- glassy Ge–Si–S (24 at.% Ge, 19 at.% Si and 57 at.% S): ML-r²SCAN+D3 (remark: a learned potential made the glass) estimated band gap excluding tail states 2.20 eV
- Fr2OsCl5F in I4mm: ML-r²SCAN+rVV10 estimated band gap Eg 0.64 eV
- Mo3Ti in P4/mmm, (112) surface plane: ML-r2SCAN E_vac − EF 4.24 eV
- HfMg2ScGaSe3S4 in Pnma: ML-r2SCAN electron effective mass 0.94 mₑ
- AgCd2GaTe4 in Pmn21, V_{Ag} defect, under the most favorable growth conditions for the defect: ML-r²SCAN with HSE06 band edges (remark: further charges may be stable) defect formation energy at mid-gap 0.09 eV
- K4Co8Cu2SbO20 in P21, vacancy-mediated oxygen self-diffusion, ion charge: -2, path: the easiest: ML-HSE06 on a learned potential's paths Em 1.29 eV
- RbY5Th3Te14 in C2/m, (100) surface plane: ML-r2SCAN ionization potential (IP) 4.04 eV
- Ho5ZnSe4 in I4/m, (211) surface plane: ML-r²SCAN+rVV10 E_vac − EF 3.08 eV
- IrS2 in Pnma, N_{S} defect: ML-r²SCAN with HSE06 band edges (remark: further charges may be stable) transition level ε(0/-1) measured from the VBM 0.10 eV
- In0.6875Al0.3125As0.5625P0.4375/In0.5625Al0.4375As heterojunction, (001) orientation, at the in-plane lattice constant of InP: ML-HSE06 + SOC (remark: this method failed a lab check) band offset VBM(In0.6875Al0.3125As0.5625P0.4375) − VBM(In0.5625Al0.4375As) -0.10 eV
- Pd (001)/Ca-terminated orthorhombic perovskite-structured CaZrO3 (010) stack: ML-r²SCAN+rVV10 with HSE06 band edges electron injection barrier 2.65 eV
- TiTa2Mo2Ni14Te in P-4m2, (001) surface plane: ML-BEEF-vdW, on RPBE's structures ΔE_ads of H* (DFT, BEEF-vdW) -0.15 eV
- Sn3SeS2 in R-3: ML-r²SCAN+rVV10 estimated band gap Eg 0.45 eV
- Y3HfBi5 in P63/mcm: ML-r²SCAN+rVV10 shear modulus 29.6 GPa
- Nb2Tc2H3 in Pbam, (100) surface plane: ML-r2SCAN E_vac − EF 4.48 eV
- MgLa2O2 in P63/mmc: ML-r2SCAN estimated band gap Eg 0.00 eV
- CaBi4Se9 in Cmc21: ML-r2SCAN shear modulus 13.6 GPa
- glassy Al0.58Mg0.22Si0.2Ox: ML-r²SCAN with HSE06's shift (remark: a learned potential made the glass; this method failed a lab check) estimated Tauc band gap 5.55 eV
- glassy Hf0.61Si0.33La0.06Ox: ML-r²SCAN+rVV10 (remark: a learned potential made the glass) E_form -3.46 eV atom⁻¹
- Lu2O3 (110) [Ia-3] deposited on Si (100) [Fd-3m], coincidence cell 4: ML-r²SCAN+rVV10 with HSE06 band edges band offset VBM(Lu2O3) − VBM(Si) -3.56 eV
- Rb2W3O8F4 in C2: ML-r2SCAN shear modulus 20.4 GPa
- PbI2 (0001) [P63mc] [4H polytype] on Bi2Se3 (0001) [R-3m]: ML-r²SCAN+rVV10 (remark: this method failed a lab check) separation work 0.20 J m-2
- Sc2WC3 in C2/m, (10-1) surface: ML-r2SCAN E_surf 1.39 J m-2
- MgSn2As2 in I41/amd: ML-r2SCAN electrical resistivity at 300 K 59 μΩ-cm